Surrogate-model predictions

bcc Li(111) on a hexagonal AlB2(10-11) substrate by ML-estimated r2SCAN+rVV10 => work of separation 2 J m⁻²
Fm-3m BaF2(111) on P4/nmm SnO(001) by ML-estimated r2SCAN+rVV10 => work of separation 0.25 J m⁻²
P42/mnm MoO2(100) on R-3m AgInO2(01-12) by ML-estimated r2SCAN+rVV10 (remark: this method failed a lab check: work of separation) => work of separation 0.92 J m⁻²
P63/mmc AlTi4N3(0001) on Pnnm NiSb2(010) by ML-estimated r2SCAN+rVV10 => work of separation 2.9 J m⁻²